Estimated by a model fitted to DFT

According to ML-estimated r2SCAN+rVV10, Fd-3m SrPd2(111) on P-3m1 CaMg2Sb2(0001) (remark: this method failed a lab check: work of separation) has an ideal work of separation (W_sep) of 1.37 J m-2.
According to ML-estimated r2SCAN+rVV10, Im-3m W(111) on Pnma NaMgF3(010) (remark: this method failed a lab check: work of separation) has an ideal work of separation (W_sep) of 0.96 J m-2.
According to ML-estimated r2SCAN+rVV10, I4/mmm Cs2HgO2(101) on P63/mmc SrCuAs(11-20) has an ideal work of separation (W_sep) of 0.9 J m-2.
At the ML-estimated r2SCAN+rVV10 level, Fm-3m MgO(100) on an I4/mmm SnF4(001) substrate shows an ideal work of separation (W_sep) of 0.53 J m-2.
At the ML-estimated r2SCAN+rVV10 level, P-421c Pd4Se(001) on Fm-3m Co(100) shows an ideal work of separation (W_sep) of 3.38 J m-2.
According to ML-estimated r2SCAN+rVV10, I4mm BaSrTi2O6(110) [perovskite (100)] on a P4/nmm NdOBr(001) substrate has an ideal work of separation (W_sep) of 0.46 J m-2.
According to ML-estimated r2SCAN+rVV10, Ca(111) on a zinc blende-structured BN(110) substrate (remark: this method failed its lab check) has a separation work of 1.49 J m-2.
At the ML-estimated r2SCAN+rVV10 level, Fm-3m NbN(100) on a P4/mbm Nb3Si2(100) substrate shows an ideal work of separation (W_sep) of 2.88 J m-2.
At the ML-estimated r2SCAN+rVV10 level, Cu(111) on TiB(210) (FeB structure) (remark: this method has passed no lab check, and failed one on pairs that react) shows a separation work of 3.39 J m-2.
At the ML-estimated r2SCAN+rVV10 level, Pnma PdGe(011) on a Pm-3m CoAl(111) substrate shows an ideal work of separation (W_sep) of 3.79 J m-2.
At the ML-estimated r2SCAN+rVV10 level, P4/mcc TaTe4(110) on a P2_1/m Pt6Si5(001) substrate shows an ideal work of separation (W_sep) of 1.07 J m-2.
According to ML-estimated r2SCAN+rVV10, Fm-3m K2SiF6(110) on Fm-3m NaCl(110) has an ideal work of separation (W_sep) of 0.43 J m-2.